Estimates from a network trained on simulations for possibly hypothetical materials:

A neutral Zr vacancy in ZrAgIn in P-6m2 (Zr-rich) was studied in ML-r2SCAN meta-GGA, where its formation energy E_f equals 1.71 eV.

A neutral Li monovacancy in LiGdMo₂O₈ in P2/c (Li-rich) was studied in ML-r2SCAN meta-GGA, where its formation energy E_f equals 5.82 eV.

A neutral O monovacancy in Sr₉VSi₃O₁₂ in P3̄m1 (O-rich) was studied in ML-r2SCAN meta-GGA, where its formation energy E_f equals 6.27 eV.

Within ML-r2SCAN meta-GGA, a neutral Pd monovacancy in Ac₇YSi₈Pd₄₀ in Fm3̄m (Pd-rich) is found to have a formation energy E_f of 0.68 eV.

A neutral Mg monovacancy in MgGa₂GeP₄ in Pmn2₁ (Mg-rich) was studied in ML-r2SCAN meta-GGA, where its formation energy E_f equals 4.41 eV.

Within ML-r2SCAN meta-GGA, a neutral O vacancy in Ga2NbO6 in P42/mnm (O-rich) is found to have a formation energy E_f of -0.40 eV.

A neutral Te monovacancy in LiY₄AgHg₂Te₈ in P1̄ (Te-rich) was studied in ML-r²SCAN+rVV10, where its formation energy E_f equals 1.92 eV.

Within ML-r2SCAN meta-GGA, a neutral In monovacancy in SrPd₂In₅ in Immm (In-rich) is found to have a formation energy E_f of 1.16 eV.

A neutral N monovacancy in Zr₃TiInAuN₂ in P4̄2m (N-rich) was studied in ML-r2SCAN meta-GGA, where its formation energy E_f equals 4.45 eV.

Within ML-r2SCAN meta-GGA, a neutral Cu monovacancy in MgAlZn₁₀Cu₁₂ in Cmmm (Cu-rich) is found to have a formation energy E_f of 0.37 eV.

Within ML-r2SCAN meta-GGA, a neutral La vacancy in LaPd3 in Pm-3m (La-rich) is found to have a formation energy E_f of 4.67 eV.

A neutral Si vacancy in SiP2S6 in R3 (Si-rich) was studied in ML-r²SCAN+rVV10, where its formation energy E_f equals 4.37 eV.